Machine-learning estimates, not calculations

According to surrogate HSE, substitutional Al on the Hf site adjacent to substitutional S on the O site in HfO2 (hafnia) in Pca21, orthorhombic has a complex binding energy (E_F at midgap, energy released on pairing) of 1.08 eV. At the ML-predicted HSE level, substitutional Nb on the Mg site adjacent to H at an interstitial site in periclase (magnesia) shows a complex binding energy (Nb_{Mg}^+ + H_{i}^+ -> (Nb_{Mg}-H_{i})^2+, energy released on pairing) of 0.06 eV. According to estimated HSE, substitutional Se on the Si site adjacent to substitutional Zn on the Si site in zinc-blende SiGe in F-43m, cubic (an ordered alloy) has a complex binding energy (E_F at the VBM, energy released on pairing) of 0.74 eV. According to ML-estimated r²SCAN, the Zn–vacancy pair moving on the C sublattice in TiC (titanium monocarbide) in Fm-3m, cubic (rock-salt) has a migration barrier of 4.52 eV. According to surrogate HSE, substitutional Y on the La site adjacent to K at an interstitial site in hexagonal lanthana in P-3m1, trigonal (remark: shallow levels aren't counted) has a (0/−) level relative to the valence band maximum of 5.21 eV. At the estimated HSE level, Ge on Zr's site next to In on Zr's site in monoclinic ZrO2 in P21/c (remark: shallow levels aren't counted) shows a (−/3−) level relative to the valence band maximum of 3.89 eV. According to ML-predicted HSE, Li at an interstitial site adjacent to a native O interstitial in monoclinic gallium(III) oxide (remark: shallow levels aren't counted) has a (2+/+) level relative to the valence band maximum of 0.97 eV. According to ML-estimated HSE, substitutional Cu on the Ga site adjacent to a native Ga interstitial in wurtzite gallium(III) nitride (remark: shallow levels aren't counted) has a (2+/+) level relative to the valence band maximum of 0.06 eV.